# Approximate values from a learned model for materials that may not exist

| formula | symmetry | system | theory | remark | result |
|---|---|---|---|---|---|
| RuRh2F11 | Iba2, orthorhombic | - | ML-r2SCAN+rVV10 | - | energy of formation -1.8 eV per atom |
| AgNbWO6 (001) surface | Ima2, orthorhombic | - | ML-r2SCAN+rVV10 | - | surface energy 0.9 J/m² |
| amorphous Al0.42Si0.34Y0.24O1.67 | - | - | an ML model of a learned potential | - | density 3.3 g/cm³ |
| Ca3Nb on amorphous ZrO2 | - | - | ML-r2SCAN | a learned potential made the glass | unrelaxed work of separation 3.5 J/m² |
| Ge3N4 | Fd-3m | - | ML-r2SCAN | - | electronic permittivity 6.3 |
| amorphous As oxynitride with 35% N | - | - | ML-HSE06 | a learned potential made the glass | predicted gap with tail states 3.2 eV |
| K2TlIn2RhF13 | C2, monoclinic | - | ML-HSE06 | - | electronic permittivity 2.3 |
| Sc4PdAu3 | Pmm2, orthorhombic | neutral V_Sc defect, Sc-rich | ML-r2SCAN | - | defect formation energy 2.3 eV |
| Co2B (001) surface | I4/mcm, tetragonal | - | ML-BEEF-vdW, on RPBE's structures | - | adsorption energy of H by BEEF-vdW -0.4 eV |
| Ni3Hg3C12F10 | Pmm2, orthorhombic | - | ML-r2SCAN | - | bulk modulus 43 GPa |
| ScVO4 | I41/a, tetragonal | C_O defect | ML-HSE06 | further charges may be stable | transition level above valence band (+1/0) 2.9 eV |
| Ar(110) (Fm-3m)/Cr2O3(01-12) (R-3c) heterostructure, lattice match 2 | - | - | ML-r2SCAN+rVV10 with HSE06 band edges | - | valence offset (film less substrate) -4.6 eV |
| Sc2Al2Re4CO | R32, rhombohedral | - | ML-r2SCAN | - | shear modulus 104 GPa |
| In0.0625Al0.875Ga0.0625P/Sb0.40625Sn0.59375 on GaAs(110) | - | - | ML-HSE06+SOC | this method failed a lab check | hole barrier from the first layer into the second -2.1 eV |
| Ga2SeS | P-6m2, hexagonal | - | ML-HSE06 | - | predicted band gap 2.0 eV |
| amorphous SiO2/HfO2 with an oxide layer of 75% Ca and 25% Yb | - | - | ML-r2SCAN | a learned potential made the glass; this method failed a lab check; the HfO2 is largely crystalline | threshold shift -0.74 V |
| K4OTe | Cmcm, orthorhombic | - | ML-r2SCAN+rVV10 | - | hole mass 4 m_e |
| MgZnSb4 (001) surface | P21/c, monoclinic | - | ML-r2SCAN+rVV10 | - | ionization potential 4.7 eV |
| Fe4NiPt3 | C2/m | - | ML-r2SCAN | - | energy of formation -0.2 eV per atom |
| amorphous germanium aluminum titanium oxynitride (Ge0.87Al0.07Ti0.06O1.13N0.557) | - | - | an ML model of a learned potential | - | density 3.8 g/cm³ |
| Fe64RhGe63 | Pm-3m, cubic | - | ML-r2SCAN | - | predicted band gap 0.0 eV |
| SrAgAs | P63/mmc, hexagonal | - | ML-r2SCAN and r2SCAN+rVV10 | - | static permittivity 23 |
| Ga0.25Al0.75N/Zn0.6875Mg0.3125O heterostructure on a (0001) In0.25Ga0.75N substrate | - | - | ML-HSE06+SOC | this method failed a lab check | electron barrier from the first layer into the second -0.7 eV |
| β-Al0.75Ga1.25O3/β-Al1.5In0.5O3 on β-Ga2O3(−201) | - | - | an ML model of a dielectric-dependent hybrid+SOC | this method failed a lab check | hole barrier from the first layer into the second -0.1 eV |